Machine-learning estimates, not calculations

1. TaMoN(001) (P4/nmm) on top of Be(0001) (P6_3/mmc): ML-r2SCAN+rVV10 interface separation energy 1.7 J/m²
2. R-3 Mo3Te4(01-12) on Pbam Pb3O4(100): ML-r2SCAN+rVV10 (remark: this method failed a lab check: work of separation) interface separation energy 0.5 J/m²
3. Pm-3m RuAl(100) on I4/mmm BaO2(001): ML-r2SCAN+rVV10 (remark: this method failed a lab check: work of separation) interface separation energy 3.6 J/m²
4. CaO(100) (Fm-3m) on top of HgCdTe2(100) (P-4m2) [zincblende (110)]: ML-r2SCAN+rVV10 interface separation energy 0.4 J/m²
5. Sr3P2O8(0001) (R-3m) on top of RuTe2(111) (Pa-3): ML-r2SCAN+rVV10 interface separation energy 0.4 J/m²
6. VP(10-10) (P6_3/mmc) on top of PaAs2(001) (P4/nmm): ML-r2SCAN+rVV10 interface separation energy 1.3 J/m²
7. Ta5B6(010) (Cmmm) on top of TiAl(110) (P4/mmm): ML-r2SCAN+rVV10 interface separation energy 4.5 J/m²
8. PmPo(100) (Fm-3m) on top of Cu(111) (Fm-3m): ML-r2SCAN+rVV10 interface separation energy 1.8 J/m²
9. Sr3GaN3(0001) (P6_3/m) on top of ZnS(10-10) (P6_3mc): ML-r2SCAN+rVV10 interface separation energy 1 J/m²
10. N-terminated Ta2N(11−21)/Os(0001) interface: ML-r2SCAN+rVV10 (remark: this method has passed no lab check, and failed one on pairs that react) work of interfacial separation per unit area 3.6 J/m²
11. Ho(0001) (P6_3/mmc) on top of V(111) (Im-3m): ML-r2SCAN+rVV10 interface separation energy 3.4 J/m²
12. NaCl(110)/Al(111) interface: ML-r2SCAN+rVV10 (remark: this method failed a lab check: a work of adhesion's change between two substrates) work of interfacial separation per unit area 0.4 J/m²